ML-r2SCAN+rVV10 gives C₇H₉BrN₄O₂ (P1̄, No. 2) a m_e* of 6.4 m_0.
ML-r2SCAN+rVV10 gives C₂₀H₁₄O₁₀Zn (P1̄, No. 2) a m_e* of 5.8 m_0.
ML-r2SCAN+rVV10 predicts that K₃Al₂Bi₃ (Cmcm, No. 63) has a m_e* of 0.42 m_0.
ML-r2SCAN+rVV10 predicts that Rb₂BeGeBr₃Cl₃ (P1, No. 1) has a m_e* of 0.98 m_0.
ML-DFT-r2SCAN predicts that BiCuPdS₃ (P2₁2₁2₁, No. 19) has a m_e* of 0.59 m_0.
ML-r2SCAN+rVV10 predicts that RbMoO₂F₃ (Imma, No. 74) has a m_e* of 4.4 m_0.
ML-DFT-r2SCAN predicts that Na₆TlIrO₆ (R3̄m, No. 166) has a m_e* of 7.3 m_0.
ML-r2SCAN+rVV10 gives C7H14N4OS (P-1) a m_e* of 5.4 m_0.
ML-DFT-r2SCAN gives Sr₃ZrO₅ (P6̄m2, No. 187) a m_e* of 0.68 m_0.
ML-r2SCAN+U gives SrAsO₄·H₂O (C2/c, No. 15) a m_e* of 0.58 m_0.
ML-HSE06 with spin-orbit coupling where it matters, over all directions predicts that Mg₇ZnHg₈Te₂Se₁₄ (C2/m, No. 12) has a m_e* of 0.143 m_0.
ML-r2SCAN+rVV10 predicts that In₃AlGeSiAs₄ (Pmn2₁, No. 31) has a m_e* of 0.090 m_0.
ML-DFT-r2SCAN gives MnS₂ (Pa3̄, No. 205) a m_e* of 2.38 m_0.
ML-HSE06 with spin-orbit coupling where it matters, over all directions gives Cs₂Ge₂O₅ (C2, No. 5) (carriers: electrons) a m_e* of 0.45 m_0.
ML-r2SCAN+U gives CrCuGe2O6 (Cmmm) a m_e* of 2.38 m_0.
ML-r2SCAN+U+rVV10 gives MgMn₄InSn₃O₁₃ (P2, No. 3) a m_e* of 0.33 m_0.
ML-DFT-r2SCAN predicts that Mg(BBr4)Br (P-31m) has a m_e* of 0.81 m_0.
ML-r2SCAN+U gives CaZnAlSbO₆ (P4₂/n, No. 86) a m_e* of 0.38 m_0.
ML-r2SCAN+U predicts that BaCr(BO₃)₂ (P1̄, No. 2) has a m_e* of 2.50 m_0.
ML-DFT-r2SCAN predicts that CaP₆N₁₂H₄ (Fmm2, No. 42) has a m_e* of 0.84 m_0.
ML-DFT-r2SCAN gives Cs₂Al₂O(NO₄)₂ (P1̄, No. 2) a m_e* of 12.1 m_0.
ML-DFT-r2SCAN predicts that CaAg₂HfF₈ (P2/m, No. 10) has a m_e* of 0.64 m_0.
ML-r2SCAN+U+rVV10 gives C10H22CuBr4O16P4 (P-1) a m_e* of 30 m_0.
ML-HSE06 with spin-orbit coupling where it matters predicts that BiAlS7O18 (P-421m) has a m_e* of 6.2 m_0.